Estimates for ideal, clean interfaces

Formula & Functional & Remark & Work of separation (WoS) [J m⁻²] \\
\hline
LiBr(100) covered by ZnGa$_2$O$_4$(110) & surrogate r2SCAN+rVV10 & - & 0.82 \\
Sc$_2$Se$_3$(001) covered by YH$_2$(110) & surrogate r2SCAN+rVV10 & this method failed a lab check: work of separation & 1.34 \\
PdGa(100) covered by ThGe(100) & surrogate r2SCAN+rVV10 & - & 2.01 \\
Fd-3m LiZn(111) on Im-3m Li(111) & surrogate r2SCAN+rVV10 & - & 1.13 \\
CoSb$_3$(110) covered by SnTe(110) & surrogate r2SCAN+rVV10 & - & 1.11 \\
P63/mmc La(0001) on Pnnm Zr2Se(010) & surrogate r2SCAN+rVV10 & - & 2.24 \\
Pm-3m MgPd(111) on P63/mmc MnSb(10-11) & surrogate r2SCAN+rVV10 & - & 2.38 \\
Pnma SrCaGe(001) on R-3 Y6WO12(10-11) & surrogate r2SCAN+rVV10 & - & 1.45 \\